iridium (Ir) (Fm-3m), isolated Nb impurity
functional: ML-r2SCAN
heat of solution from its element: -2.2 eV

Mg4Au3 (R-3m)
functional: ML-r2SCAN
plasma frequency: 6.1 eV

Mn2Si7Mo15 (P-6m2)
functional: ML-r2SCAN
bulk modulus: 238 GPa

neodymium oxybromide (NdOBr) (P4/nmm), O_i, under the most favorable growth conditions for the defect
functional: ML-r2SCAN+rVV10 with HSE06 band edges
remark: further charges may be stable
formation energy with Fermi level in mid gap: 2.3 eV

Hf5Si3 (I4/mcm)
functional: ML-r2SCAN
phonon-limited resistivity at 300 K: 67 μΩ cm

Y2RuW3O14 (R-3m)
functional: ML-r2SCAN
remark: without LO-TO splitting
highest zone-center phonon: 1001 cm⁻¹

crystalline Hf3TaC4 on amorphous SiO2
functional: ML-r2SCAN
remark: a learned potential made the glass; this method failed a lab check
effective work function: 4.0 eV

PdCoO2/3C-SiC(001) Schottky junction
functional: ML-r2SCAN
interface energy: -2.8 J/m²

amorphous Ge45As4Te14S37
functional: an ML model of a learned potential
density: 4.1 g/cm³

NaSbO3/LaSc0.75Y0.25O3 on PrScO3(001)
functional: an ML model of a dielectric-dependent hybrid+SOC
remark: this method failed a lab check
electron barrier from the first layer into the second: 3.9 eV

a-Si-Al-La-O-N (cation ratio Si:Al:La = 52:34:14, N/(N+O) = 0.4)
functional: ML-r2SCAN
remark: a learned potential made the glass
formation energy: -2.3 eV/atom

Y2CdS4(001) surface (I-4m2), from the bulk band edges
functional: ML-r2SCAN
ionization energy: 6.1 eV

Cu6O7 (P-1), at 300 K
functional: ML-r2SCAN+U
isotopically pure lattice thermal conductivity: 14 W/(m K)

a-Y0.8Ba0.2O1.4 in contact with 4H-SiC
functional: ML-r2SCAN with hybrid band edges
remark: a learned potential made the glass; this method failed a lab check
electron barrier: -0.2 eV

Mg2Sn2PbO8 (P-1)
functional: ML-r2SCAN
electronic permittivity by r2SCAN: 4.1

LiTlMoO4(001) surface (Cm), from the bulk band edges
functional: ML-HSE06
ionization energy: 7.3 eV